Properties predicted by machine learning for possibly hypothetical materials.

PtNi in Pnma; ML-PBEsol + SOC; resistivity ρ at 300 K 10.1 uOhm cm
K3OBr in Pnma, (101) surface; ML-r2SCAN+rVV10; surface energy σ 0.30 J/m²
BaCu2F8 in C2; ML-DFT (r2SCAN); effective mass of electrons 8.8 m0
HgGa4P4Se in R3m, Sc on Ga's site; ML-hybrid DFT (HSE06) (remark: further charges may be stable); charge-state transition level (0/−1) referenced to the VBM 1.72 eV
Na3FeMo2O9 in R3m; ML-hybrid DFT (HSE06); high-frequency dielectric constant 3.48
In0.1875Ga0.8125As/In0.5625Ga0.4375As0.8125Sb0.1875 on a (001) InAs substrate; ML-HSE06 + SOC (remark: this method failed a lab check); valence band offset of In0.1875Ga0.8125As with respect to In0.5625Ga0.4375As0.8125Sb0.1875 0.04 eV
Hf2Pd on diamond(111); ML-r2SCAN with HSE06 band edges (remark: this method failed a lab check); electron Schottky barrier 4.07 eV
amorphous Ga0.6P0.4O1.9 on monolayer WS2; ML-r2SCAN with hybrid band edges (remark: a learned potential made the glass; this method failed a lab check); ΔE_c (Ga0.6P0.4O1.9 relative to WS2) 0.83 eV